Estimated by a model fitted to DFT

With ML-estimated r2SCAN+rVV10, we obtain for a Chevrel-phase Mo₃Te₄(011̄2)/cubic FeNi₃(110) stack an ideal work of separation (W_sep) of 2.1 J/m².
Calculations on a tetragonal TiAl(001)/cubic SrO(100) stack with ML-estimated r2SCAN+rVV10 (remark: this method failed a lab check: work of separation) yield an ideal work of separation (W_sep) of 1.3 J/m².